Estimates, from a fitted model

# ML-estimated band gap [eV]; ML-estimated high-frequency permittivity; ML-estimated bulk modulus [GPa]; ML-estimated formation energy [eV/atom]
TaAg0.9H0.1Se2O7 | 3.56, 4.20, 43.5, -1.49
Ru0.6Pt0.4S1.95 | 0.75, 15.1, 127, -0.54
V2CuO6F | 2.04, 4.13, 52, -2.05
Nb2NaPO10 | 3.32, 3.69, 63, -2.48
BaLi2SiTe4 | 1.84, 6.1, 27.0, -1.04
HgAl2Te4 | 1.79, 8.2, 33.0, -0.50
Na3TaZn2C3O12 | 4.38, 2.85, 65, -2.03
Ba2SiTe2S2 | 2.42, 5.6, 31.9, -1.60